Machine-learning estimates, not calculations

Crystal & Theory & Remark & Work of separation W_sep [J/m2] \\
\hline
Fm-3m Al(111) on P-3m1 ZrS2(0001) & surrogate r²SCAN+rVV10 & this method failed a lab check: work of separation & 0.61 \\
I4/mcm SrS2(112) on Fm-3m Rb2O(110) & surrogate r²SCAN+rVV10 & - & 0.85 \\
cubic tantalum(110)/cubic nickel disilicide (110) interface & surrogate r²SCAN+rVV10 & - & 4.14 \\
Fm-3m ScS(100) on R-3m Ge4As2Te7(0001) & surrogate r²SCAN+rVV10 & this method failed a lab check: work of separation & 0.77 \\
cubic scandium trialuminide (110)/hexagonal ruthenium(0001) interface & surrogate r²SCAN+rVV10 & - & 3.85 \\
rhombohedral bismuth(01-12)/orthorhombic nickel monoboride (010) interface & surrogate r²SCAN+rVV10 & - & 1.42 \\
tetragonal silver pertechnetate (112)/orthorhombic yttrium fluoride (101) interface & surrogate r²SCAN+rVV10 & - & 0.68 \\
P6422 TaSi2(10-11) on Fm-3m Al(110) & surrogate r²SCAN+rVV10 & - & 2.34 \\
cubic lithium antimonide (110)/tetragonal OsAl2(001) interface & surrogate r²SCAN+rVV10 & - & 1.4 \\
orthorhombic dimolybdenum carbide (010)/monoclinic magnesium metavanadate (001) interface & surrogate r²SCAN+rVV10 & this method failed a lab check: work of separation & 1.98 \\
tantalum nitride (11-20) [P-6m2]/rhombohedral RbTmO2(0001) interface & surrogate r²SCAN+rVV10 & this method failed a lab check: work of separation & 0.4 \\
P6/mmm TaB2(10-11) on P42/mnm CrO2(110) & surrogate r²SCAN+rVV10 & - & 1.94 \\